A fitted model's guesses for possibly hypothetical materials.

Within ML-DFT (r2SCAN), KTa(NO3)Br3 (P21/c) is found to have a predicted dE_g^dir/d ln V of 0.58 eV. Within ML-r²SCAN+U, Sc2NbMoO6 (C222_1) is found to have a predicted dE_g^dir/d ln V of 0.99 eV. ZnMo2O4(AsO4)2 (P2_1/c) was studied in ML-DFT (r2SCAN), where its predicted dE_g^dir/d ln V equals -0.48 eV. Within ML-DFT (r2SCAN), CaAgScSe3 (P2_1/m) is found to have a predicted dE_g^dir/d ln V of 1.33 eV.